formula  symmetry  system  functional  remark  result
hexagonal BaZnOTe  P63mc  for T = 300 K  ML-r2SCAN  -  isotope-pure lattice thermal conductivity (LTC) 3.9 W/m·K
amorphous Se-Sn-Sb (29 at.% Sn and 27 at.% Sb, balance Se)  -  -  ML-r2SCAN+rVV10  a learned potential made the glass  density 5.63 g/cm³